Properties predicted by machine learning (not simulated directly):

## Ti$_4$NbN$_5$ [I4/m]
ML-r²SCAN results
magnetic moment per atom: 0.000 Bohr magnetons per atom

## Mn(OH)Cl [R-3m]
ML-r2SCAN+rVV10 results
magnetic moment per atom: 0.000 Bohr magnetons per atom